Estimated by a model fitted to DFT

crystal & theory & remark & work of separation [J/m²] \\
\hline
trigonal MgAl2C2(0001) grown on cubic BP(111)B & surrogate r2SCAN+rVV10 & - & 2.1 \\
Pbcn V2C(110) on Pm-3m TbHg(100) & surrogate r2SCAN+rVV10 & - & 3.6 \\
cubic YH2(111) grown on rhombohedral Sr2NBr(10-14) & surrogate r2SCAN+rVV10 & this method failed a lab check: work of separation & 0.5 \\
tetragonal V3B2(100) grown on orthorhombic SnWO4(010) & surrogate r2SCAN+rVV10 & this method failed a lab check: work of separation & 2.6 \\